Estimates from a network trained on simulations for possibly hypothetical materials:

ML-r2SCAN with HSE06 band edges gives Br on O's site in La2PtO5 (P21) (remark: further charges may be stable) a charge-state transition level (−/0) referenced to the VBM of 1.8 eV.
ML-r2SCAN with HSE06 band edges predicts that vanadium at the Ge position in monoclinic Ga4GeO8 (#12) (remark: further charges may be stable) has a charge-state transition level (−/0) referenced to the VBM of 3.7 eV.
ML-HSE06 hybrid DFT gives a S antisite on the Tl site (S_Tl) in monoclinic Pu2BiTl3S6 (#12) (remark: further charges may be stable) a charge-state transition level (−/0) referenced to the VBM of 0.4 eV.
ML-r2SCAN with HSE06 band edges gives Ni at the Zn position (Ni_Zn) in orthorhombic VZn2N3 (#44) (remark: further charges may be stable) a charge-state transition level (−/0) referenced to the VBM of 2.0 eV.
ML-DD-RSH-CAM gives As at the Se position (As_Se) in orthorhombic NbK3Se4 (#62) (remark: further charges may be stable) a charge-state transition level (−/0) referenced to the VBM of 1.8 eV.
ML-r2SCAN+rVV10 with HSE06 band edges gives In vacancy in Ag47InS24 (P2/m) (remark: further charges may be stable) a charge-state transition level (−/0) referenced to the VBM of 0.3 eV.
ML-r2SCAN with HSE06 band edges gives interstitial O in K2ZnO2 (Pbcn) (remark: further charges may be stable) a charge-state transition level (−/0) referenced to the VBM of 2.3 eV.
ML-HSE06 hybrid DFT gives Sn at the In position (Sn_In) in tetragonal AlInCu2S4 (#121) (remark: further charges may be stable) a charge-state transition level (−/0) referenced to the VBM of 1.4 eV.